Surrogate-model predictions

4H-SiC, nearest-neighbor pair of an extra, interstitial Li atom and substitutional Zn on the C sublattice by ML-estimated HSE06 => neutral-state association energy 3.29 eV
alpha-Al2O3, carbon in place of one aluminum atom next to a lithium atom occupying an aluminum site by ML-estimated HSE06 (remark: shallow levels aren't counted) => -1/-2 thermodynamic level (from VBM) 5.78 eV
α-quartz SiO2, Re interstitial with charge 0 by ML-r2SCAN => activation energy for migration 1.02 eV
diamond (C), nearest-neighbor pair of a Fe atom at an interstitial site and Bi substituting for C by ML-estimated HSE06 (remark: shallow levels aren't counted) => (+2/+1) level measured from the valence band maximum 1.59 eV
HfO2 in P21/c, Ag migration by the interstitial mechanism, monoclinic, charge 0 by surrogate r2SCAN => rate-limiting migration barrier 2.07 eV
Hf0.5Zr0.5O2 in hafnia's polar orthorhombic form, with Hf and Zr in alternate (001) planes, In substituting for Zr paired with the O interstitial at nearest-neighbour distance by ML-estimated HSE06 (remark: shallow levels aren't counted) => position of the +1/-1 level above the VBM 1.21 eV
wurtzite GaN in P63mc, extra Cl atom between lattice sites as a nearest neighbour of a single Zr atom replacing Ga by ML-estimated HSE06 => energy lowering upon pairing, Zr_Ga(+1) + Cl_i(0) → Zr_Ga–Cl_i(+1) 0.51 eV
Si2N2O in Cmc21, single Cu atom replacing Si immediately neighbouring Sr occupying one Si site by ML-predicted HSE06 (remark: shallow levels aren't counted) => -3/-4 thermodynamic level below the CBM 3.07 eV
diamond cubic Si in Fd-3m, Pt on Si's site next to interstitial vanadium (V, which isn't a vacancy) by ML-predicted hybrid DFT (HSE06) => binding energy (positive if they attract) (Fermi level at mid-gap) 1.24 eV
HfSiO4 in I41/amd, nearest-neighbor pair of a N_i interstitial and zinc substituting for hafnium by ML-HSE06 => binding energy of the -4 complex -1.4 eV
Au in Fm-3m, Cr on Au moving with a neighbouring V_Au, fcc by ML-r2SCAN => hopping barrier for long-range diffusion 0.76 eV
Y2O3 in Ia-3, vacancy-mediated As diffusion, bixbyite, on O's site, paired with a vacancy of O, charge -1 by ML-r2SCAN => migration barrier 2.93 eV
rutile GeO2 in P42/mnm, La_Ge substitutional defect paired with a single F atom replacing O at nearest-neighbour distance by ML-HSE06 => binding energy of the complex formed via F_O(+1) + La_Ge(+1) → F_O–La_Ge(+2) 0.49 eV
cubic BN, Br_N-Sn_B pair by surrogate HSE06 => complex binding energy, Br_N(0) + Sn_B(0) → Br_N–Sn_B(0) 1.79 eV
InGaZnO4 in P2/m, Al substituting for In directly beside the Fe-on-Ga substitution, an ordered alloy by estimated HSE06 (remark: shallow levels aren't counted) => location of ε(0/-1) above the valence band edge 2.73 eV
BAs, Mn_int carrying total charge +2, zinc-blende by surrogate r2SCAN => migration energy 1.95 eV
wurtzite ZnO, nearest-neighbour configuration of Sc occupying one Zn site and one H atom in an interstitial position by ML-predicted HSE06 (remark: shallow levels aren't counted) => ε(+2/0) referenced to the valence band edge 2.5 eV
wurtzite AlN, As substituting for N adjacent to the C-on-N substitution by estimated HSE06 (remark: shallow levels aren't counted) => transition level for 0/-1 relative to the VBM 2.32 eV
ZrO2 in P21/c, -5 state of Al_Zr with a neighbouring V_Zr, monoclinic by estimated r2SCAN => diffusion barrier 2.31 eV
β-Ga2O3, Y on Ga's site next to Zr on Ga's site by ML-HSE06 => complex binding energy with E_F at the host's own trapped hole's level 0.07 eV
Si3N4 in P63/m, C hopping via vacancies, β-phase, on N's site, paired with a vacancy of N, charge -2 by ML-estimated r2SCAN => energy barrier for diffusion (excluding formation) 4.74 eV
bixbyite In2O3, nearest-neighbour pair of an extra Fe atom between lattice sites and a vacancy left by a missing O atom by estimated HSE06 => energy released by the reaction v_O(+2) + Fe_i(+3) → v_O–Fe_i(+5) -1.76 eV